At the ML-r²SCAN level, Al2C2Sm in R32 shows an intrinsic resistivity at 300 K of 26 micro-ohm cm.
At the ML-DD-RSH-CAM with spin-orbit coupling level, Cd6Ga2S13Se3Zn7 in R3m shows an estimated band gap of 2.4 eV.
At the ML-r²SCAN level, the (10-14) surface of Nb4Mg3 in R-3m shows a vacuum work function of 3.6 eV.
According to ML-r2SCAN with hybrid band edges, amorphous Zn0.8Al0.2O1.1/1L-MoSe2 (remark: a learned potential made the glass; this method failed a lab check) has a ΔEc (Zn0.8Al0.2O1.1 relative to MoSe2) of 0.5 eV.
At the ML-r2SCAN with HSE06 band edges level, YTe on Ge(110) (remark: this method failed a lab check) shows an n-SBH of 0.6 eV.
According to ML-r2SCAN and r2SCAN+rVV10, Au3Bi3Fr8HfTi in P1 has a high-frequency dielectric constant ε∞ of 7.2.
At the ML-r²SCAN level, Li3Ca2PaS6 in C2/m shows a mh* of 1.7 m_0.
At the ML-r²SCAN level, the amorphous SiO2/HfO2 interface modified by an oxide layer of 50 at.% Ac and 50 at.% Tm on a cation basis (remark: a learned potential made the glass; this method failed a lab check; the HfO2 is largely crystalline) shows a shift in threshold voltage of -0.43 V.
At the ML-r²SCAN level, NiO11P2V2 in P2 shows an electron band mass of 7 m_0.
According to ML-r²SCAN, sodium zinc antimonide (NaZnSb) in Pnma (temperature: 300) has a Tr(κL)/3 of the isotopically pure material at 300 K (BTE, r2SCAN functional) of 1.4 W m⁻¹ K⁻¹.
At the ML-r2SCAN with HSE06 band edges level, substitutional F on the O site in Au2O4Sr in I41/a (remark: further charges may be stable) shows a (-1/0) level relative to the valence band maximum of 2.5 eV.
At the ML-r2SCAN with HSE06 band edges level, substitutional Ca on the Y site in yttrium aluminium garnet (Y3Al5O12) in Ia-3d (at the chemical potential limit most favorable to the defect) (remark: further charges may be stable) shows an E_form (EF at midgap) of 0.0 eV.
According to an ML model of a learned potential, a-Al2O3–SrO–SiO2 (30.7 mol% Al2O3, 49.7 mol% SrO, 19.6 mol% SiO2) has a ρ_mass of 3.5 g cm⁻³.
According to ML-r2SCAN+rVV10, a (110)-oriented surface of barium metastannate (BaSnO3) in Pm-3m has a surface energy σ of 1.6 J/m².
At the ML-r²SCAN level, a (11-20)-oriented surface of In3N8Ta3Y2 in R3m shows a surface energy σ of 1.2 J/m².
At the ML-r²SCAN level, N17Nb10OY2 in R-3m shows a K0 of 251 GPa.
At the ML-r2SCAN+rVV10 level, K8Pr6Se3S12 in P2 shows a K0 of 40 GPa.
According to ML-r²SCAN, a (115)-oriented surface of RhZn2 in P4/mmm has a vacuum work function of 4.5 eV.
According to ML-r²SCAN, germanium dissolved at low concentration in body-centered cubic titanium has an enthalpy of solution from the pure element of -1.5 eV.
At the ML model of a dielectric-dependent hybrid + spin-orbit coupling level, β-Al1.25Ga0.75O3/β-Al0.5Ga1.5O3 on β-Al0.5In0.25Ga1.25O3(001) (remark: this method failed a lab check) shows a barrier height for electrons going from β-Al1.25Ga0.75O3 to β-Al0.5Ga1.5O3 of -0.7 eV.
At the ML-HSE06 level, substitutional Mn on the Ga site in gallium mononitride (GaN) in P63mc (remark: further charges may be stable) shows a (0/+1) level relative to the valence band maximum of 0.9 eV.
According to ML-PBEsol, Al2AuFe4Sb3Sc2 in I4/mmm has an estimated band gap of 0.0 eV.
According to ML-r2SCAN+rVV10, ordered Sr1.5Ca4.5InSe2S6 in P-1 (remark: without LO-TO splitting) has an ω_max(Γ) of 325 cm⁻¹.
At the ML-r2SCAN+rVV10 level, I4/mmm TaNi2(001) on Im-3m Nb(110) (remark: this method failed a lab check) shows a work of separation (WoS) of 5.0 J/m².